Surrogate-model predictions

W(100) (Im-3m)/rhombohedral B6As(01-12) stack by ML-r2SCAN+rVV10 (remark: this method failed a lab check: work of separation) => work of interfacial separation 4 J/m^2
cubic Mo3Ge(100)/cubic Ni(110) stack by ML-r2SCAN+rVV10 => work of interfacial separation 4.8 J/m^2
monoclinic MoO2(010)/rhombohedral IrF3(0001) stack by ML-r2SCAN+rVV10 (remark: this method failed a lab check: work of separation) => work of interfacial separation 1.5 J/m^2
hexagonal Ru2B3(10-11)/cubic Al(100) stack by ML-r2SCAN+rVV10 => work of interfacial separation 3.4 J/m^2
cubic PdAs2(110)/cubic Mg2GeO4(110) stack by ML-r2SCAN+rVV10 (remark: this method failed a lab check: work of separation) => work of interfacial separation 1.5 J/m^2
Pm-3m SrMg(110) on P4132 Ta3Al2C(100) by ML-r2SCAN+rVV10 => work of interfacial separation 2.3 J/m^2
rhombohedral RbDyO2(0001)/cubic Rb2PtCl6(111) stack by ML-r2SCAN+rVV10 => work of interfacial separation 0.5 J/m^2
cubic RuTe2(100)/cubic SrSe(100) stack by ML-r2SCAN+rVV10 => work of interfacial separation 0.4 J/m^2